Specification: ML-estimated phonon thermal conductivity of ZnS0.1Te0.9, 8.5 W/(m K)

In KAgN₂Ni₂ the ML-estimated highest optical phonon frequency is 750 cm⁻¹ at room temperature.